Calculated results with some random noise added

YOF (space group R-3m), Ca migration by the vacancy mechanism, rhombohedral, on Y's site, paired with a vacancy of Y, charge -4 | approximate DFT-r2SCAN (remark: The guest and the vacancy have formal charges of one sign, so they may repel, and be kept together only by the definition) | (0 0 1) in-plane migration barrier: 3.04 eV